Estimates for ideal, clean interfaces

Q: What does ML-r²SCAN+rVV10 give for a film of Y(0001) on rock salt-structured NaCl(001) (remark: this method failed a lab check: a work of adhesion's change between two substrates)?
A: The interfacial cleavage energy is 0.4 J/m².

Q: What does ML-r²SCAN+rVV10 give for a NbB(111) [Cmcm]/CuAu(101) [P4/mmm] stack?
A: The work of separation (WoS) is 3.2 J/m².

Q: What does ML-r²SCAN+rVV10 give for Fd-3m Si(110) on Pa-3 MgSe2(110)?
A: The work of separation (WoS) is 1.7 J/m².

Task: estimate the ML-r²SCAN+rVV10 result for a film of Ag(001) on C-terminated antiperovskite-structured Ti₃AlC(111) (remark: this method has passed no lab check, and failed one on pairs that react).
Answer: interfacial cleavage energy 2.4 J/m²

Task: estimate the ML-r²SCAN+rVV10 result for a Ta(110) [Im3̄m]/NaMgF₃(001) [Pnma] stack (remark: this method failed a lab check: work of separation).
Answer: work of separation (WoS) 0.8 J/m²

Q: What does ML-r²SCAN+rVV10 give for a ZrRu(110) [Pm3̄m]/In₂O₃(110) [Ia3̄] stack (remark: this method failed a lab check: work of separation)?
A: The work of separation (WoS) is 3.3 J/m².

Task: estimate the ML-r²SCAN+rVV10 result for Pm-3m TiRu(110) on R-3m HgIn(01-12).
Answer: work of separation (WoS) 2.7 J/m²

Task: estimate the ML-r²SCAN+rVV10 result for a CaZn₂P₂(0001) [P3̄m1]/CaGeN₂(110) [I4̄2d] stack.
Answer: work of separation (WoS) 1.2 J/m²